Estimated by a model fitted to DFT

- θ-Al2O3, nearest-neighbour configuration of the N_O substitutional defect and one Ga atom in place of a host Al atom: ML-estimated HSE06 reaction energy gain for Ga_Al(0) + N_O(+1) → Ga_Al–N_O(+1) 0.02 eV
- wurtzite GaN [P63mc], nearest-neighbour pair of Fe at a site normally held by Ga and Sb at a site normally held by Ga: estimated HSE06 complex binding energy, Fe_Ga(0) + Sb_Ga(+2) → Fe_Ga–Sb_Ga(+2) 0.02 eV
- bixbyite In2O3, nearest-neighbor pair of a Co_i interstitial and substitutional N on the O sublattice: ML-HSE06 fixed-charge binding energy for N_O(0) + Co_i(+2) → N_O–Co_i(+2) 0.94 eV
- bulk 2H-MoS2, complex of substitutional F on the S sublattice and a Co_i interstitial: ML-estimated HSE06 binding energy, neutral complex from neutral partners 0.8 eV
- wurtzite ZnO, one Mn atom in an interstitial position with the B-on-Zn substitution as its nearest neighbour: ML-predicted HSE06 energy lowering upon pairing, B_Zn(+1) + Mn_i(+2) → B_Zn–Mn_i(+3) -0.09 eV
- anatase TiO2, C on O's site next to a vacancy of Ti: ML-HSE06 binding energy (positive if they attract) (Fermi level at mid-gap) 4.64 eV
- diamond cubic Si [Fd-3m], H_i-Ni_i pair: estimated HSE06 binding energy (positive if they attract) (Fermi level at the conduction band's bottom) 0.6 eV
- hafnon (HfSiO4), nearest-neighbour pair of Ni at an interstitial site and P substituting for Si: estimated HSE06 binding energy (positive if they attract) (between neutral defects) 1.32 eV
- rutile SnO2 [P42/mnm], Ta at a site normally held by Sn immediately neighbouring the F_i defect: ML-predicted HSE06 binding energy for all-neutral constituents 2.59 eV
- monoclinic ZrO2 [P21/c], nearest-neighbour configuration of the Y-on-Zr substitution and Cu at an interstitial site: surrogate HSE06 complex binding energy, Y_Zr(-1) + Cu_i(+2) → Y_Zr–Cu_i(+1) 0.54 eV
- alpha-quartz SiO2 [P3221], nearest-neighbor pair of a K interstitial and P at a Si site: ML-predicted HSE06 complex binding energy with E_F at the valence band's top -1.16 eV
- Hf0.5Zr0.5O2 in hafnia's polar orthorhombic form, with Hf and Zr in alternate (001) planes, 1NN complex of Ta occupying one Hf site with W substituting for Zr: ML-HSE06 binding energy associated with Ta_Hf(+1) + W_Zr(0) → Ta_Hf–W_Zr(+1) 0.19 eV